compound	space group	system	functional	remark	result
C20H14BrNO3	Imm2	-	ML-r²SCAN+rVV10	-	electron effective mass m* 7.2 mₑ
interface of BaxSr1−xTiO3 (x = 0.5) with KxNa1−xTaO3 (x = 0.5) on YInO3(001)	-	-	an ML model of a dielectric-dependent hybrid with spin–orbit coupling	this method failed a lab check	conduction band step from the first layer to the second layer 0.22 eV
Al2Ga4Ir3Rh	P-4m2	-	ML-DFT (r2SCAN)	-	predicted bandgap 0.00 eV
BL MnPTe3	-	-	ML-r²SCAN+rVV10	this method failed a lab check	work of separation W_sep 0.286 J m⁻²
film of crystalline NbVC2 on amorphous ZrO2	-	-	ML-DFT (r2SCAN)	a learned potential made the glass	work of separation with slabs frozen at the interface geometry 1.51 J m⁻²
AgGeInTe4	I-4	Sn_{In} defect	ML-hybrid DFT (HSE06)	further charges may be stable	(-/0) charge transition level above the VBM 0.99 eV
Al2O7SiSr2	C2	-	ML-r²SCAN+rVV10	-	rigidity modulus 53 GPa
F14Mg3SiSr2	P21	-	ML-DFT (r2SCAN)	-	formation enthalpy -3.85 eV/atom